Provenance: each value below was estimated by a machine-learned model emulating the named method, and none was calculated or measured. Some random noise has been added.

For a pair made of an interstitial Ag atom and substitutional Se in Si, the E_bind (isolated defects minus complex) for neutral defects expected from estimated DFT-HSE06 is 0.7 eV.
Q: What is the estimated DFT-HSE06 complex binding energy for neutral pair from neutral constituents (positive means attraction) for the Al–In complex (Al$_{\mathrm{Ge}}$–In$_{\mathrm{Ge}}$) in α-germanium? A: 0.18 eV.
Question: For Ca on Ge's site next to interstitial Fe in zinc-blende SiGe (F-43m, an ordered alloy), what is the pair binding energy (neutral pair from neutral constituents, > 0 is attractive) in estimated DFT-HSE06? Answer: 2.29 eV.
According to estimated DFT-HSE06, the binding energy (positive if they attract) (between neutral defects) for the F–N complex (F<sub>Si</sub>–N<sub>i</sub>) in zincblende Si<sub>0.5</sub>Ge<sub>0.5</sub> (F-43m, ordered alloy) equals 2.31 eV.
Next is Nb on Si's site next to Sr on Si's site in diamond cubic Si (Fd-3m), where estimated DFT-HSE06 puts the binding energy E_b for neutral pair from neutral constituents (> 0 is attractive) at 3.43 eV.
For the dopant-decorated vacancy SB3V in silicon-I, the total neutral-cluster binding energy expected from estimated DFT-HSE06 is 4.91 eV.
With exchange and correlation described by estimated DFT-HSE06, the binding energy of the complex for neutral defects (positive = bound) for the oxygen-nitrogen pair (O(Si)–N(i)) in Si is about 2.73 eV.
The interstitial-to-cluster binding energy obtained with estimated DFT-HSE06 for the complex formed when Pd at an interstitial site joins a dopant-vacancy complex of composition GeV in Si (remark: all defects neutral) is 4.41 eV.
If estimated DFT-HSE06 is used for Sc on Ge's site next to Se on Ge's site in zinc-blende SiGe (F-43m, an ordered alloy), the resulting pair binding energy (neutral pair from neutral constituents, energy cost of separating the pair) is 1.3 eV.
The Eb for neutral pair from neutral constituents (> 0 is attractive) obtained with estimated DFT-HSE06 for a complex of iron on a lattice site and iron on a lattice site in diamond-cubic germanium (No. 227) is 1.0 eV.
When interstitial Zr held at the vacancy-dopant cluster Si3V in diamond-cubic Ge is treated with estimated DFT-HSE06, the interstitial trapping energy (energy before capture minus energy after, neutral charge states throughout) is 2.90 eV.
The predicted interstitial trapping energy for an extra Hf atom between lattice sites attached to a complex of one vacancy and two Al on adjoining lattice sites in germanium (remark: all defects neutral), using estimated DFT-HSE06, is 2.9 eV.
This section concerns the (Sc_i + Co_Ge) complex in zinc-blende SiGe (F-43m, modeled as an ordered alloy), whose pairing energy for neutral pair from neutral constituents (positive means attraction) in estimated DFT-HSE06 is 2.0 eV.
